{"formula": "Cd3S2Se", "sg": "Cc", "case": "S on the Se site, in the growth regime where the defect forms most readily", "xc": "ML-r2SCAN+rVV10 with HSE06 band edges", "remark": "further charges may be stable", "formation energy with Fermi level in mid gap [eV]": -0.02}
{"formula": "La2MgTiO6", "sg": "P21/c", "case": "interstitial H, in the growth that favours it most", "xc": "ML-r2SCAN with HSE06 band edges", "remark": "further charges may be stable", "formation energy with Fermi level in mid gap [eV]": 0.91}
{"formula": "Bi3SbO7", "sg": "C2221", "case": "interstitial K atom", "xc": "an ML model of the study of a defect (r2SCAN, against HSE06's band edges, with one trapped carrier's self-interaction removed)", "remark": "further charges may be stable", "defect's formation energy in mid-gap, under the growth that favours it [eV]": 3.19}
{"formula": "Sr2Cs2AsP", "sg": "P4mm", "case": "interstitial H atom", "xc": "an ML model of the study of a defect (r2SCAN, against HSE06's band edges)", "remark": "further charges may be stable", "defect's formation energy in mid-gap, under the growth that favours it [eV]": 0.86}
{"formula": "V4Ta2RaSe16", "sg": "P-1", "case": "W incorporated on the Ta sublattice", "xc": "an ML model of the study of a defect (r2SCAN, against HSE06's band edges, with one trapped carrier's self-interaction removed)", "remark": "further charges may be stable", "defect's formation energy in mid-gap, under the growth that favours it [eV]": 0.66}
{"formula": "Y2CaSi2S8", "sg": "Cc", "case": "interstitial H atom, in the growth regime where the defect forms most readily", "xc": "ML-r2SCAN with HSE06 band edges", "remark": "further charges may be stable", "formation energy with Fermi level in mid gap [eV]": 1.35}
{"formula": "LiAlSe2", "sg": "I-42d", "case": "At on Se's site, in the growth that favours it most", "xc": "ML-r2SCAN+rVV10 with HSE06 band edges", "remark": "further charges may be stable", "formation energy with Fermi level in mid gap [eV]": 0.95}
{"formula": "Ca2AsAt", "sg": "R-3m", "case": "N incorporated on the As sublattice, in the growth regime where the defect forms most readily", "xc": "ML-r2SCAN with HSE06 band edges", "remark": "further charges may be stable", "formation energy with Fermi level in mid gap [eV]": 1.19}
{"formula": "Al3GaO6", "sg": "R3", "case": "interstitial F atom", "xc": "an ML model of the study of a defect (r2SCAN, against HSE06's band edges)", "remark": "further charges may be stable", "defect's formation energy in mid-gap, under the growth that favours it [eV]": 4.86}
{"formula": "Al3Ba3As5", "sg": "R-3c", "case": "Co incorporated on the Al sublattice, in the growth regime where the defect forms most readily", "xc": "ML-r2SCAN+rVV10 with HSE06 band edges", "remark": "further charges may be stable", "formation energy with Fermi level in mid gap [eV]": 0.55}
{"formula": "silicon (Si)", "sg": "Cmcm", "case": "interstitial H atom, in the growth regime where the defect forms most readily", "xc": "ML-r2SCAN with HSE06 band edges", "remark": "further charges may be stable", "formation energy with Fermi level in mid gap [eV]": 1.91}
{"formula": "Mg6SbAs3", "sg": "Ia-3", "case": "Mg vacancy, in the growth that favours it most", "xc": "ML-r2SCAN+rVV10 with HSE06 band edges", "remark": "further charges may be stable", "formation energy with Fermi level in mid gap [eV]": 2.08}
{"formula": "In2Mg2S5", "sg": "Fmm2", "case": "S-site vacancy, in the growth regime where the defect forms most readily", "xc": "ML-r2SCAN+rVV10 with HSE06 band edges", "remark": "further charges may be stable", "formation energy with Fermi level in mid gap [eV]": 0.87}
{"formula": "MgZnS2", "sg": "Pna21", "case": "interstitial S, in the growth regime where the defect forms most readily", "xc": "ML-r2SCAN+rVV10 with HSE06 band edges", "remark": "further charges may be stable", "formation energy with Fermi level in mid gap [eV]": 1.65}
{"formula": "WO2", "sg": "R3m", "case": "interstitial O", "xc": "an ML model of the study of a defect (r2SCAN+rVV10, against HSE06's band edges)", "remark": "further charges may be stable", "defect's formation energy in mid-gap, under the growth that favours it [eV]": 3.19}
{"formula": "Be4SiP4", "sg": "P-42m", "case": "C incorporated on the P sublattice, in the growth regime where the defect forms most readily", "xc": "ML-r2SCAN+rVV10 with HSE06 band edges", "remark": "further charges may be stable", "formation energy with Fermi level in mid gap [eV]": 1.52}